Output of a DFT surrogate for possibly hypothetical materials

formula  symmetry  system  functional  result
WZr3N6  I4/mmm, no. 139  -  ML-G0W0 with spin-orbit coupling  estimated E_gap 1.27 eV
CePo6GeO16  R-3m, no. 166  -  ML-r2SCAN  K_0 121 GPa
Rh  Fm-3m  dilute Se solute  ML-r2SCAN  enthalpy of solution from the pure element 1.02 eV
Zn4Cu2Ta9O14  C2/m, no. 12  -  ML-HSE06  estimated E_gap 0.00 eV